# Surrogate-model predictions (not calculations)

Calculations on the interface of Al0.5Ga0.5As0.5P0.5 with Zn0.75Mg0.25S0.375Se0.5625Te0.0625 (substrate: AlAs(110)) with ML-HSE06 + SOC (remark: this method failed a lab check) yield an electron barrier from the first layer into the second of -0.2 eV.
With ML-r²SCAN, we obtain for Tb3Sc7AlCuPd5 (F-43m) (remark: 4f levels left out) an estimated band gap of 0.0 eV.
Calculations on the interface of GaAs0.75P0.25 with In0.0625Al0.9375As (substrate: GaAs(001)) with ML-HSE06 + SOC (remark: this method failed a lab check) yield a hole barrier from the first layer into the second of 0.4 eV.
With ML-r2SCAN+D3, we obtain for non-crystalline Ge32As6S23Te39 (remark: a learned potential made the glass) an estimated gap without tail states of 1.2 eV.
With ML-r2SCAN+rVV10, we obtain for CsRbAsCl4F4 (C2/m) a hole mass of 7 m_e.
With an ML model of the study of adsorption in HSE06+D4 (starting from r2SCAN's structures), we obtain for a (100) slab of Nb3Sn3Bi3Ir5Rh6 (P2/m) an adsorption energy of O by HSE06+D4 of 1.6 eV.
Calculations on Lu2Sc7Pt2O3 (I4/mmm) with ML-GGA-PBEsol yield a formation energy of -1.7 eV/atom.
Calculations on Cl incorporated on the O sublattice (ClO) in Ca2ZnO3 (Cmc2_1) (in the growth that favours it most) with ML-r2SCAN with HSE06 band edges (remark: further charges may be stable) yield a formation energy with Fermi level in mid gap of 0.3 eV.
With ML-r²SCAN, we obtain for a dilute S solute in Ir (Fm-3m) a heat of solution from its element of 2.8 eV.
With ML-r²SCAN, we obtain for Cr9CoB6 (I4/m) a shear modulus of 200 GPa.
With ML-r²SCAN, we obtain for the (10-12) surface of La4P2Br3 (P-3m1) a work function of 2.9 eV.
With ML-HSE, we obtain for Sr3Li2Ge2O8 (P-1) a static dielectric constant of 12.
With ML-r2SCAN+rVV10, we obtain for the LiF(001)–CuZn(110) interface (remark: this method failed a lab check) a work of separation of 0.3 J/m².
With ML-r2SCAN+U, we obtain for Sb2AsRh3O12 (R3m) a shear modulus of 88 GPa.
Calculations on the CaO(110)–Au(001) interface with ML-r2SCAN+rVV10 with HSE06 band edges yield an electron barrier of 2.8 eV.
Calculations on Mg2Au3Zn (P4/mmm) with ML-r²SCAN yield a bulk modulus of 102 GPa.